Estimated by a model fitted to DFT

| Compound | Space group | Case | Functional | Remark | Result |
|---|---|---|---|---|---|
| diamond cubic Si | Fd-3m, no. 227 | complex formed by substitutional Sb and a Na interstitial | ML-predicted hybrid DFT (HSE06) | - | binding energy of the complex (Sb_Si^{•} + Na_i^{•} -> (Sb_Si–Na_i)^{••}, positive if bound) -0.39 eV |
| monoclinic HfO2 | P21/c | Si on Hf's site next to Te on O's site | ML-predicted hybrid DFT (HSE06) | - | binding energy of the complex (Fermi energy at the conduction band edge, positive if bound) 1.32 eV |
| C | Fd-3m, no. 227 | complex formed by a K interstitial and a N interstitial | ML-predicted hybrid DFT (HSE06) | shallow levels aren't counted | E(+/0) - E_VBM 1.83 eV |
| α-Al2O3 | R-3c | Ge on Al's site next to interstitial Cu | surrogate hybrid DFT (HSE06) | - | binding energy of the complex (Ge_Al^{•} + Cu_i^{•} -> (Ge_Al–Cu_i)^{••}, positive if bound) -0.26 eV |